Estimated by a model fitted to DFT

NiSi(011)/PbTi3O7(001) junction / estimated r²SCAN+rVV10 (remark: this method failed a lab check: work of separation) / ideal work of separation 1.4 J/m²
I-42m Cu2CdSiTe4(001) on I-4 ZnAl2Te4(100) / estimated r²SCAN+rVV10 / ideal work of separation 0.3 J/m²
P213 PtAl(110) on P213 OsSi(110) / estimated r²SCAN+rVV10 (remark: this method failed a lab check: work of separation) / ideal work of separation 4.6 J/m²
Ca(111)/HfSiO4(100) junction / estimated r²SCAN+rVV10 (remark: this method failed a lab check: work of separation) / ideal work of separation 1.4 J/m²
Imma Zn2SnO4(010) [spinel (110)] on Pa-3 ZnSe2(110) / estimated r²SCAN+rVV10 / ideal work of separation 1 J/m²
I4/mmm ZrAl3(001) on Fd-3m Ti2C(100) / estimated r²SCAN+rVV10 / ideal work of separation 2.7 J/m²
F-43m BeS(100) on Fm-3m BaSe(100) / estimated r²SCAN+rVV10 / ideal work of separation 1.4 J/m²
Re(10-10)/BAsO4(100) junction / estimated r²SCAN+rVV10 (remark: this method failed a lab check: work of separation) / ideal work of separation 2.3 J/m²
Pm-3m LuMg(110) on Fm-3m LiCl(100) / estimated r²SCAN+rVV10 (remark: this method failed a lab check: work of separation) / ideal work of separation 0.5 J/m²
TaSe3(001)/tetragonal HfO2(100) junction / estimated r²SCAN+rVV10 (remark: this method failed a lab check: work of separation) / ideal work of separation 0.5 J/m²
TiN(110) covered by CoAl(110) / estimated r²SCAN+rVV10 (remark: this method has passed no lab check, and failed one on pairs that react) / ideal work of separation 3.1 J/m²
Mo2N(001)/LaCuO2(01-12) junction / estimated r²SCAN+rVV10 (remark: this method failed a lab check: work of separation) / ideal work of separation 1.5 J/m²
MoO3(100)/Sr2Ta2O7(010) junction / estimated r²SCAN+rVV10 / ideal work of separation 0.3 J/m²
Li(100)/TaC(100) junction / estimated r²SCAN+rVV10 / ideal work of separation 1.6 J/m²
P-31c Ti3O(0001) on R-3c Fe2O3(0001) / estimated r²SCAN+rVV10 (remark: this method failed a lab check: work of separation) / ideal work of separation 3.8 J/m²
Pm-3n Nb3Au(110) on Fd-3m MgSc2S4(100) / estimated r²SCAN+rVV10 (remark: this method failed a lab check: work of separation) / ideal work of separation 2.3 J/m²
TbMg(100)/CaWO4(001) junction / estimated r²SCAN+rVV10 (remark: this method failed a lab check: work of separation) / ideal work of separation 2.5 J/m²
TiAlN2(110) [rock salt (100)]/SiC2N4(100) junction / estimated r²SCAN+rVV10 (remark: this method failed a lab check: work of separation) / ideal work of separation 1.5 J/m²
P-6m2 WC(10-10) on Pbam PbZrO3(011) / estimated r²SCAN+rVV10 (remark: this method failed a lab check: work of separation) / ideal work of separation 1.2 J/m²
Fm-3m Cu(111) on P42/mnm SnO2(110) / estimated r²SCAN+rVV10 (remark: this method failed a lab check: work of separation) / ideal work of separation 1.7 J/m²
R3m InGaZnO4(11-20) on I41/amd HfSiO4(101) / estimated r²SCAN+rVV10 / ideal work of separation 1.6 J/m²
Fm-3m Rb2PtCl6(111) on P21/m V2O5(001) / estimated r²SCAN+rVV10 / ideal work of separation 0.2 J/m²
Ba4Sb2O(001)/MgSe(100) junction / estimated r²SCAN+rVV10 / ideal work of separation 0.5 J/m²
RbF(100)/cubic LaAlO3(110) junction / estimated r²SCAN+rVV10 / ideal work of separation 0.5 J/m²
Pt2Si(101)/YZn(100) junction / estimated r²SCAN+rVV10 / ideal work of separation 3.8 J/m²
ZnSnP2(110)/PbZrO3(100) junction / estimated r²SCAN+rVV10 / ideal work of separation 0.8 J/m²
TaGe2(0001)/Ba2Nb5O9(001) junction / estimated r²SCAN+rVV10 / ideal work of separation 1.6 J/m²
Hf3Ge2(110)/La2SiO5(10-1) junction / estimated r²SCAN+rVV10 (remark: this method failed a lab check: work of separation) / ideal work of separation 1.7 J/m²
Pd4S(110)/tetragonal MoO2(100) junction / estimated r²SCAN+rVV10 / ideal work of separation 1.4 J/m²
Pd(100)/MgF2(101) junction / estimated r²SCAN+rVV10 (remark: this method failed a lab check: work of separation) / ideal work of separation 0.6 J/m²
I4/mmm TiH2(112) on P63/mmc Cr2AlC(10-10) / estimated r²SCAN+rVV10 / ideal work of separation 1.7 J/m²
Ag(110)/Fe(111) junction / estimated r²SCAN+rVV10 / ideal work of separation 2.5 J/m²